Values estimated by a neural network (not simulated directly):

At the ML-DD-RSH-CAM level, K$_{Ba}$ in BaSiN$_2$ in Cmce, #64 (remark: further charges may be stable) shows a transition level above valence band (0/-1) of 0.6 eV.

At the ML-HSE06 hybrid DFT level, Li$_{Ba}$ in Ba$_3$Al$_2$As$_4$ in C2/c, #15 (remark: further charges may be stable) shows a transition level above valence band (0/-1) of 0.0 eV.

At the ML-r²SCAN with HSE06 band edges level, P$_{i}$ in boron monophosphide (BP) in F$\bar{4}$3m, #216 (remark: further charges may be stable) shows a transition level above valence band (0/-1) of 1.3 eV.

At the ML-r²SCAN with HSE06 band edges level, N$_{S}$ in FePS in P2$_1$/c, #14 (remark: further charges may be stable) shows a transition level above valence band (0/-1) of 0.8 eV.

At the ML-r²SCAN with HSE06 band edges level, P$_{Ga}$ in ordered GaSb$_{0.5}$P$_{0.5}$ in R3m, #160 (remark: further charges may be stable) shows a transition level above valence band (0/-1) of 0.8 eV.

At the ML-HSE06 hybrid DFT level, N$_{O}$ in cation-ordered rock-salt trilithium niobate (remark: further charges may be stable) shows a transition level above valence band (0/-1) of 2.0 eV.

At the ML-r²SCAN with HSE06 band edges level, Ba$_{Pt}$ in Ba$_3$PtO$_4$ in I4/mmm, #139 (remark: further charges may be stable) shows a transition level above valence band (0/-1) of 2.3 eV.

At the ML-HSE06 hybrid DFT level, Nd$_{Zn}$ in zinc silicon diarsenide (ZnSiAs$_2$) in I$\bar{4}$2d, #122 (remark: further charges may be stable; 4f levels left out) shows a transition level above valence band (0/-1) of 1.6 eV.

At the ML-HSE06 hybrid DFT level, v$_{Sb}$ in BeSiSb$_2$ in I$\bar{4}$2d, #122 (remark: further charges may be stable) shows a transition level above valence band (0/-1) of 0.5 eV.

At the ML-r²SCAN+rVV10 with HSE06 band edges level, Ni$_{Se}$ in CuNiSbSe$_3$ in P2$_1$2$_1$2$_1$, #19 (remark: further charges may be stable) shows a transition level above valence band (0/-1) of 0.6 eV.

According to ML-HSE06 hybrid DFT, N on Te's site in Cu2HfTe2Se in C2/m (remark: further charges may be stable) has a transition level above valence band (0/-1) of 0.0 eV.

At the ML-HSE06 hybrid DFT level, Mg on Ga's site in BaGa2Si2O8 in C2/c (remark: further charges may be stable) shows a transition level above valence band (0/-1) of 1.1 eV.